ML-r2SCAN predicts that Y₂Ag₄Rh (Cmmm) has a luminous transmittance of a 10 nm thick film of 29.0 %. ML-r2SCAN gives Ca₂MgCu₂ (Immm) a luminous transmittance of a 10 nm thick film of 48.4 %. ML-r2SCAN predicts that Mn2In4Mo12Ru15 (C2/m) has a luminous transmittance of a 10 nm thick film of 10.2 %. ML-r2SCAN predicts that Fe₄PdNi₄ (I4/mmm) has a luminous transmittance of a 10 nm thick film of 17.8 %. ML-r2SCAN predicts that Sn₄Zn (I4/m) has a luminous transmittance of a 10 nm thick film of 13.2 %. ML-r2SCAN predicts that Y₂MgAu₂ (P4/mbm) has a luminous transmittance of a 10 nm thick film of 35.4 %. ML-r2SCAN predicts that Ag₂Sb (Fd-3m) has a luminous transmittance of a 10 nm thick film of 22.2 %. ML-r2SCAN predicts that Ca3MgGe (Cmcm) has a luminous transmittance of a 10 nm thick film of 37.4 %. ML-r2SCAN predicts that Mg₈Au₂Pt (Immm) has a luminous transmittance of a 10 nm thick film of 27.4 %. ML-r²SCAN+rVV10 predicts that NiBBi (P-3) has a luminous transmittance of a 10 nm thick film of 22.8 %. ML-r2SCAN predicts that Ba₂IrAuMg₆ (Fm-3m) has a luminous transmittance of a 10 nm thick film of 27.3 %. ML-r2SCAN predicts that MgNiSn₂ (Pmmn) has a luminous transmittance of a 10 nm thick film of 18.0 %. ML-r2SCAN predicts that MgTi₂Zr₂NiZn₂ (P-4m2) has a luminous transmittance of a 10 nm thick film of 22.8 %. ML-r2SCAN gives Pd6IrBi2 (C2/m) a luminous transmittance of a 10 nm thick film of 20.3 %. ML-r2SCAN predicts that MnTiN₂ (I4₁/amd) has a luminous transmittance of a 10 nm thick film of 55.1 %. ML-r2SCAN predicts that YPd₄Ga₈ (P4/mmm) has a luminous transmittance of a 10 nm thick film of 20.1 %. ML-r2SCAN predicts that Sr5Al2Sn3S6Cl3F12 (P-4m2) has a luminous transmittance of a 10 nm thick film of 95 %. ML-r2SCAN gives YGa₂Ir₃ (P6/mmm) a luminous transmittance of a 10 nm thick film of 27.2 %. ML-r2SCAN predicts that Y2PdNi2 (C2/m) has a luminous transmittance of a 10 nm thick film of 24.2 %. ML-r2SCAN gives NbNi₉Ge₂ (P4/mmm) a luminous transmittance of a 10 nm thick film of 17.2 %. ML-r2SCAN predicts that CaYAl2 (P4/mmm) has a luminous transmittance of a 10 nm thick film of 17.1 %. ML-r2SCAN predicts that GaAu₄Ge (Pmma) has a luminous transmittance of a 10 nm thick film of 21.1 %. ML-r²SCAN+rVV10 gives Sr2MgIn (R3m) a luminous transmittance of a 10 nm thick film of 41.1 %. ML-r²SCAN+rVV10 gives Ba₁₆La₇Zn₇Ir₂Pd₇ (Pmm2) a luminous transmittance of a 10 nm thick film of 39.8 %. ML-r²SCAN+rVV10 predicts that La₉Cr₂NiSe₆ (I4/mmm) has a luminous transmittance of a 10 nm thick film of 50.4 %. ML-r2SCAN predicts that Y₁₅In₃Cu₁₁Ni (P6mm) has a luminous transmittance of a 10 nm thick film of 33.5 %. ML-r2SCAN gives Ba₅Ga₅Ge (P-6m2) a luminous transmittance of a 10 nm thick film of 24.9 %. ML-r2SCAN predicts that TiWNi₂ (P4/mmm) has a luminous transmittance of a 10 nm thick film of 20.0 %. ML-r2SCAN gives Ca₂Mn₅SiGe₄ (C2/m) a luminous transmittance of a 10 nm thick film of 26.5 %. ML-r2SCAN gives Sr2Pd12Ag7 (P-3) a luminous transmittance of a 10 nm thick film of 29.5 %. ML-r2SCAN predicts that Ta₂NbCr (P4/mmm) has a luminous transmittance of a 10 nm thick film of 20.9 %. ML-r2SCAN gives Ti₅Si₃N (P6₃/mcm) a luminous transmittance of a 10 nm thick film of 23.3 %.